1. NiSb₂(101) [Pnnm]/YSe(100) [Fm3̄m] interface: ML-r²SCAN+rVV10 (remark: this method failed a lab check) interfacial work of separation 1.38 J m-2
2. Co₂B(101) [I4/mcm]/NbN(100) [Fm3̄m] interface: ML-r²SCAN+rVV10 (remark: this method failed a lab check) interfacial work of separation 3.08 J m-2
3. K₂PtCl₆(100) [Fm3̄m]/Pd(100) [Fm3̄m] interface: ML-r²SCAN+rVV10 (remark: this method failed a lab check) interfacial work of separation 0.82 J m-2
4. Fm-3m LaSe(100) on P21/m V2O5(001): ML-r²SCAN+rVV10 (remark: this method failed a lab check) interfacial work of separation 3.05 J m-2
5. ZrSi₂(021) [Cmcm]/GeAsSe(001) [Pnna] interface: ML-r²SCAN+rVV10 (remark: this method failed a lab check) interfacial work of separation 0.52 J m-2
6. PtCoO₂(0001) [R3̄m]/GeTe(111) [Fm3̄m] interface: ML-r²SCAN+rVV10 (remark: this method failed a lab check) interfacial work of separation 3.63 J m-2
7. Pm-3m LaMg(110) on R-3c Al2O3(01-12): ML-r²SCAN+rVV10 (remark: this method failed a lab check) interfacial work of separation 1.50 J m-2
8. Sr₃SiO(010) [Pnma]/Sr₂Si(001) [Pnma] interface: ML-r²SCAN+rVV10 (remark: this method failed a lab check) interfacial work of separation 1.23 J m-2
9. CsS(011) [Immm]/HfO₂(110) [Fm3̄m] interface: ML-r²SCAN+rVV10 (remark: this method failed a lab check) interfacial work of separation 0.57 J m-2
10. Pnma CaZrO3(001) on Pnma Ru2Si(001): ML-r²SCAN+rVV10 (remark: this method failed a lab check) interfacial work of separation 1.88 J m-2
11. Fm-3m PbS(100) on F-43m ErAuSn(110): ML-r²SCAN+rVV10 (remark: this method failed a lab check) interfacial work of separation 1.21 J m-2
12. Na(110) [Im3̄m]/YRh₂(111) [Fd3̄m] interface: ML-r²SCAN+rVV10 (remark: this method failed a lab check) interfacial work of separation 1.40 J m-2
13. ScSb(100) [Fm3̄m]/RbLuO₂(0001) [R3̄m] interface: ML-r²SCAN+rVV10 (remark: this method failed a lab check) interfacial work of separation 0.32 J m-2
14. Cs(110) [Im3̄m]/FeAl₃Si₂(001) [Pbcn] interface: ML-r²SCAN+rVV10 (remark: this method failed a lab check) interfacial work of separation 0.99 J m-2
15. P63/mmc BaNiO3(10-10) on Fm-3m RbCl(100): ML-r²SCAN+rVV10 (remark: this method failed a lab check) interfacial work of separation 0.41 J m-2
16. ThNi₂(101̄1) [P6/mmm]/BaCO₃(100) [Pnma] interface: ML-r²SCAN+rVV10 (remark: this method failed a lab check) interfacial work of separation 0.96 J m-2